1. Mn2MoNPt in P4/mmm, No. 123: ML-r2SCAN G 98 GPa
2. BeCuO2 in Pna21, No. 33: ML-r2SCAN+U+rVV10 G 77 GPa